Estimated by a model fitted to DFT

{"compound": "wurtzite GaN", "space_group": "P63mc", "system": "Be_i-O_i pair", "method": "ML-predicted HSE06", "remark": "shallow levels aren't counted", "ε(+2/0) referenced to the valence band edge [eV]": 1.61}
{"compound": "corundum (Al2O3)", "system": "silicon in place of one aluminum atom paired with substitutional tin on the aluminum sublattice", "method": "surrogate HSE06", "remark": "shallow levels aren't counted", "0/-2 thermodynamic level (from VBM) [eV]": 6.89}
{"compound": "polar orthorhombic HfO2", "system": "substitutional oxygen on the hafnium sublattice next to an extra, interstitial potassium atom", "method": "estimated HSE06", "remark": "shallow levels aren't counted", "-3/-4 level relative to the VBM [eV]": 5.13}
{"compound": "anatase TiO2", "system": "vacant Ti site and the Te_O substitutional defect on neighbouring sites", "method": "ML-HSE06", "remark": "shallow levels aren't counted", "transition level for +4/+2 relative to the VBM [eV]": 1.94}
{"compound": "InGaZnO4", "space_group": "P2/m", "system": "one H atom in an interstitial position and Re occupying one In site side by side, an ordered alloy", "method": "ML-HSE06", "remark": "shallow levels aren't counted", "+5/+4 thermodynamic level (from VBM) [eV]": 0.99}
{"compound": "4H-SiC", "system": "B at a C site next to F substituting for C", "method": "ML-predicted HSE06", "remark": "shallow levels aren't counted", "+2/0 thermodynamic level (from VBM) [eV]": 1.41}
{"compound": "bixbyite Y2O3", "system": "Fe_Y substitutional defect with substitutional P on the Y site as its nearest neighbour", "method": "ML-estimated HSE06", "remark": "shallow levels aren't counted", "thermodynamic charge transition level (+4/+3) from the valence band [eV]": 0.04}
{"compound": "elemental silicon", "system": "B substitutional paired with an interstitial vanadium atom", "method": "surrogate HSE06", "remark": "shallow levels aren't counted", "(+/0) level relative to the valence band maximum [eV]": 0.83}